{"compound": "RuInZn2O6", "space_group": "#15", "method": "ML-HSE06", "estimated minimum direct band gap [eV]": 2.42}
{"compound": "At3GaO4", "space_group": "#26", "method": "ML-r2SCAN", "phonon free energy at 200 K [meV atom⁻¹]": 22.6}
{"compound": "Ir4PdCa2Ge2", "space_group": "#139", "method": "ML-r2SCAN", "mean atomic volume [Å3/atom]": 17.7}
{"compound": "CeGdH2I4", "space_group": "P-6m2", "method": "ML-r²SCAN+rVV10 shifted to the HSE06 gap", "direct optical absorption onset E_onset at 10 μm⁻¹ [eV]": 4.92}
{"compound": "Cu7Pr8LiC3N21", "space_group": "#8", "method": "ML-r2SCAN", "Fermi velocity vF (rms) [×10⁵ m/s]": 2.62}
{"compound": "In3Bi2TlS9", "space_group": "#11", "method": "ML-HSE06", "estimated SOC-corrected band gap [eV]": 1.75}
{"compound": "Ga2ZnSc4As4O20", "space_group": "#147", "method": "ML-r2SCAN", "estimated spin-orbit-corrected direct band-gap energy [eV]": 4.11}
{"compound": "zinc indium sulfide (ZnIn2S4)", "space_group": "#227", "system": "300 K", "method": "ML-r2SCAN", "percentage of lattice thermal conductivity from wave-like tunnelling": 5.0}
{"compound": "Pb4NaK3F12", "space_group": "#9", "method": "ML-r²SCAN shifted to the HSE06 gap", "birefringence at 589 nm": 0.0143}
{"compound": "PtMgF6", "space_group": "#148", "system": "300 K", "method": "ML-r2SCAN", "frequency at 90% cumulative lattice thermal conductivity [cm-1]": 151}
{"compound": "copper(I) phosphate (Cu3PO4)", "space_group": "#173", "method": "ML-r2SCAN", "largest effective e31 of a substrate-clamped film [C/m²]": 0.50}
{"compound": "Sb4PtGa3", "space_group": "#25", "method": "ML-r2SCAN", "interband imaginary permittivity ε″ at 2 eV": 19.5}
{"compound": "sodium(110)/Y5Si3(0001) junction", "method": "ML-r²SCAN+rVV10", "CPD [eV]": -0.13}
{"compound": "Y2GeBr2", "space_group": "P-3m1", "method": "ML-r²SCAN+rVV10", "electron effective mass in the ab plane [m₀]": 0.249}
{"compound": "Ho2OSeF2", "space_group": "P63/m", "method": "ML-r2SCAN", "index of refraction (n)": 2.10}
{"compound": "a-TaZrOx (Ta:Zr = 77:23)", "method": "ML-r²SCAN+rVV10", "remark": "a learned potential made the glass", "average distance between bonded atoms [angstrom]": 2.003}